Predictions of a model fitted to DFT (not simulated directly):

Sc2Mg3Al4In in P-4m2 was studied in ML-DFT (r2SCAN), where its intensity reflection coefficient at 550 nm equals 60.1 %.

MgPt7Bi2Sc2 in I4/mmm was studied in ML-DFT (r2SCAN), where its intensity reflection coefficient at 550 nm equals 60.7 %.

Cr2Pd2Pt in I4/mmm was studied in ML-DFT (r2SCAN), where its intensity reflection coefficient at 550 nm equals 60.1 %.

Ca2HgIr3B4 in P-4m2 was studied in ML-DFT (r2SCAN), where its intensity reflection coefficient at 550 nm equals 42.7 %.